Every entry in this file is a machine-learned estimate of what the listed functional would return, not a calculated or measured result. Some random noise has been added.

With estimated r2SCAN, the segregation energy per dopant atom for a-Tm0.7Al0.3O0.91N0.39 on SiGe3(001) with an interstitial Sc atom at the interface (remark: an idealized interface; a learned potential made the glass) is -5.28 eV.
For reference, the estimated HSE06 Eb (neutral pair from neutral constituents, isolated defects minus complex) for Hf on Ge's site next to Na on Ge's site in diamond-cubic Ge (Fd-3m) is 2.4 eV.
With the estimated HSE06 functional, the binding energy (positive means attraction) for neutral pair from neutral constituents for the Vac_N-Ag_Ga complex in GaN works out to 4.8 eV.
The binding energy (positive if they attract) (between neutral defects) for a strontium dopant on a silicon site next to interstitial fluorine in zinc-blende Si0.5Ge0.5 (an ordered alloy), according to estimated HSE06, is about 1.8 eV.
For S on the Si sublattice located at the Si(110)/Hf2Cu boundary (remark: an idealized interface), we find the estimated r2SCAN energy of segregation (dopant at the optimal interface site minus dopant in the semiconductor) to be -3.0 eV.
The total binding energy (fully separated minus clustered, neutral charge states throughout) for a vacancy with one Se and three Be on neighbouring lattice sites in diamond-cubic germanium, according to estimated HSE06, is about 4.3 eV.
The short answer is that the estimated r2SCAN interfacial dopant segregation energy for Zn at a site normally held by Si at the boundary between SiGe(001) and a film of TiGe2 (remark: an idealized interface) is -0.6 eV.
For Cu at an interstitial site attached to a complex of one vacancy and four Be on adjoining lattice sites in Si, the estimated HSE06 interstitial binding energy (relative to the existing neutral cluster and a distant neutral interstitial, positive if bound) is 1.7 eV.
Modelling the Crᵢ-Oᵢ associate in hexagonal boron nitride with estimated HSE06, one finds that the binding energy Eb (neutral defects, positive means attraction) is 3.8 eV.
